According to ML-DFT-r2SCAN, orthorhombic Be3TeS2 (space group Cmc2_1, #36) has an ε_elec from r2SCAN of 5.65.